Estimated by a model fitted to DFT

ML-predicted HSE06 gives the 1NN complex of the Na_i defect with Pd at a site normally held by Si in diamond cubic Si (remark: shallow levels aren't counted) a E(0/-1) − E_VBM of 0.94 eV. surrogate HSE06 predicts that an extra, interstitial Mn atom beside a Li atom occupying a Ga site in wurtzite GaN (P63mc) has an energy lowering upon pairing, Li_Ga(-2) + Mn_i(+1) → Li_Ga–Mn_i(-1) of 2.27 eV. surrogate HSE06 predicts that a complex of an interstitial C atom and the Ti-on-Si substitution at nearest-neighbour separation in Si2N2O (Cmc21) has a binding energy associated with Ti_Si(-1) + C_i(-2) → Ti_Si–C_i(-3) of -0.54 eV. estimated HSE06 gives the Ca_C substitutional defect and Ge on the Si sublattice side by side in 4H-SiC (remark: shallow levels aren't counted) a transition level above valence band (+3/+2) of 0.22 eV. ML-HSE06 predicts that mobile interstitial Nb, q = +3 in SrTiO3 (tetragonal) has a rate-limiting migration barrier of 2.07 eV. ML-estimated HSE06 predicts that P in interstitial configuration carrying total charge +5 in bixbyite Y2O3 has a migration barrier of 2.8 eV. ML-estimated HSE06 predicts that a P atom occupying a Te site paired with a Cr interstitial in zinc-blende CdTe has a stabilization energy of the pair in P_Te(-1) + Cr_i(+2) → P_Te–Cr_i(+1) of 1.01 eV. surrogate HSE06 gives the nearest-neighbour pair of the N-on-Se substitution and Ti occupying one Zn site in zinc-blende ZnSe (F-43m) a binding energy associated with N_Se(-1) + Ti_Zn(0) → N_Se–Ti_Zn(-1) of 0.31 eV. ML-estimated HSE06 gives Cu on Zr's site next to a vacancy of O in Hf0.5Zr0.5O2 in hafnia's polar orthorhombic form, with Hf and Zr in alternate (001) planes (remark: shallow levels aren't counted) a transition level for +1/0 relative to the VBM of 1.49 eV. ML-HSE06 gives a nearest-neighbor pair of O replacing a S atom and In at a W site in tungstenite (WS2) (P63/mmc) a binding energy (attraction positive) for In_W(-1) + O_S(0) → In_W–O_S(-1) of 0.41 eV. ML-HSE06 gives one Sc atom in place of a host Ga atom in the first coordination shell of Sc occupying one Ga site in GaSb-I a binding energy of the pair in charge state 0 of 0.01 eV. estimated r2SCAN predicts that Cl migration by the vacancy mechanism in C (Fd-3m) (diamond-cubic, on C's site, paired with a vacancy of C, charge +1) has a migration energy of 7.18 eV.